1. (1 1 1)-oriented CoB surface (#63): ML-RPBE RPBE-calculated hydrogen adsorption energy ΔE_H* -0.21 eV
2. Cr2CoIr (P4/mmm), (112) surface: ML-RPBE CO adsorption energy (RPBE) -1.86 eV